Surrogate-model predictions

Crystal & Functional & Remark & W_sep [J/m^2] \\
\hline
cubic KF(100) on cubic Rb₂PbCl₆(111) & ML-r2SCAN+rVV10 & - & 0.26 \\
cubic CaO(100) on cubic RbCl(100) & ML-r2SCAN+rVV10 & - & 0.37 \\
tetragonal CuGaSe₂(101) on cubic RbAu(110) & ML-r2SCAN+rVV10 & - & 0.65 \\
Cmcm HfGe2(010) on P-3m1 HfS2(0001) & ML-r2SCAN+rVV10 & this method failed a lab check: work of separation & 0.98 \\
monoclinic Pd₇Se₂(101̄) on cubic K(100) & ML-r2SCAN+rVV10 & - & 1.43 \\
P4/mmm PdHg(101) on Fm-3m HoTe(100) & ML-r2SCAN+rVV10 & - & 1.67 \\
P63/mmc Be(10-11) on F-43m NiMnSb(110) & ML-r2SCAN+rVV10 & - & 2.64 \\
cubic Al(110) on orthorhombic NdScO₃(100) & ML-r2SCAN+rVV10 & this method failed a lab check: work of separation & 1.69 \\
Ce(001) bonded to LiYF₄(101) & ML-r2SCAN+rVV10 & this method failed a lab check: a work of adhesion's change between two substrates & 0.85 \\
Pm-3m RbGeI3(100) on F-43m BeTe(100) & ML-r2SCAN+rVV10 & - & 0.69 \\
cubic LiI(100) on tetragonal ZnSb₂O₆(100) & ML-r2SCAN+rVV10 & - & 0.58 \\
orthorhombic NdScO₃(101) on tetragonal Sr₃Ti₂O₇(001) & ML-r2SCAN+rVV10 & - & 1.89 \\
orthorhombic ZrSi(001) on orthorhombic VB(001) & ML-r2SCAN+rVV10 & - & 3.65 \\
P4/nmm ZrSiS(001) on Pm-3m CsPbBr3(110) & ML-r2SCAN+rVV10 & this method failed a lab check: work of separation & 0.25 \\
P4/mbm Mo3B2(201) on Ibam SiSe2(010) & ML-r2SCAN+rVV10 & this method failed a lab check: work of separation & 1.48 \\
cubic Be₂C(111) on rhombohedral MgTiO₃(0001) & ML-r2SCAN+rVV10 & - & 1.97 \\
cubic Pd(100) on cubic NbRuSb(100) & ML-r2SCAN+rVV10 & this method failed a lab check: work of separation & 3.65 \\
cubic HoHg(111) on rhombohedral B₆O(101̄1) & ML-r2SCAN+rVV10 & this method failed a lab check: work of separation & 3.51 \\
tetragonal W₂B(101) on tetragonal MoO₂(100) & ML-r2SCAN+rVV10 & - & 3 \\
Pnma BaCu2Se2(100) on P4/nmm BaZrN2(001) & ML-r2SCAN+rVV10 & - & 1.63 \\
orthorhombic CuTe(001) on tetragonal Ti₅Si₄(100) & ML-r2SCAN+rVV10 & - & 1.69 \\
cubic V₃Sn(100) on tetragonal Nb₅Se₄(110) & ML-r2SCAN+rVV10 & - & 1.92 \\
tetragonal NbIr(101) on monoclinic Nb₂O₅(100) & ML-r2SCAN+rVV10 & this method failed a lab check: work of separation & 2.51 \\
Rh(111) on W-ended WC(0001) (tungsten carbide structure) & ML-r2SCAN+rVV10 & this method has passed no lab check, and failed one on pairs that react & 5.76 \\
Pm-3m LiTl(110) on P42/mnm MoO2(101) & ML-r2SCAN+rVV10 & - & 1.92 \\
hexagonal WN(101̄0) on tetragonal Sn(100) & ML-r2SCAN+rVV10 & - & 0.79 \\
Fm-3m NbN(100) on P4/mcc NbTe4(100) & ML-r2SCAN+rVV10 & - & 0.96 \\
cubic TbZn(100) on tetragonal BaHfN₂(001) & ML-r2SCAN+rVV10 & this method failed a lab check: work of separation & 1.4 \\
cubic Pd₃Sn(100) on orthorhombic ZnAs(010) & ML-r2SCAN+rVV10 & this method failed a lab check: work of separation & 2.46 \\
hexagonal AlB₂(101̄2) on hexagonal Ru(101̄1) & ML-r2SCAN+rVV10 & - & 4.6 \\
Fm-3m Ag(100) on I4/m Ti4O5(101) & ML-r2SCAN+rVV10 & - & 2.2 \\
Pa-3 PdSb2(100) on Pm-3m Ti3InN(100) & ML-r2SCAN+rVV10 & - & 2.14 \\